Machine-learning estimates, not calculations

We ran ML-predicted HSE06 on Pt on Si's site next to interstitial Ni in diamond cubic Si (Fd-3m) (remark: shallow levels aren't counted) and found that its energy of the +1/0 transition above the valence band top is 0.25 eV.